{"compound": "interface between CuZn (110) and MgAl2O4 (001) (spinel structure)", "method": "ML-r2SCAN+rVV10", "remark": "this method failed a lab check", "work of separation (WoS) [J m-2]": 0.6}
{"compound": "Pb(001) on AlF3(01−12) (rhombohedral trifluoride structure)", "method": "ML-r2SCAN+rVV10", "remark": "this method failed a lab check", "work of separation (WoS) [J m-2]": 0.3}
{"compound": "interface between Cu3Au (111) and HfO2 (100) (polar orthorhombic hafnia structure)", "method": "ML-r2SCAN+rVV10", "remark": "this method failed a lab check", "work of separation (WoS) [J m-2]": 0.9}
{"compound": "interface between Ni (111) and MgCO3 (10−14) (calcite structure)", "method": "ML-r2SCAN+rVV10", "remark": "this method failed a lab check", "work of separation (WoS) [J m-2]": 0.6}
{"compound": "interface between Al3Sc (111) and Pt2Si (101) (ThH2 structure)", "method": "ML-r2SCAN+rVV10", "remark": "this method failed a lab check", "work of separation (WoS) [J m-2]": 3.0}
{"compound": "interface between Os (0001) and TaN (11−20) (ε-TaN structure)", "method": "ML-r2SCAN+rVV10", "remark": "this method failed a lab check", "work of separation (WoS) [J m-2]": 3.1}
{"compound": "interface between Sn (100) and ZnTiO3 (10−14) (ilmenite structure)", "method": "ML-r2SCAN+rVV10", "remark": "this method failed a lab check", "work of separation (WoS) [J m-2]": 0.5}
{"compound": "Cr(110) on YOF(0001) (rhombohedral oxyfluoride structure)", "method": "ML-r2SCAN+rVV10", "remark": "this method failed a lab check", "work of separation (WoS) [J m-2]": 0.6}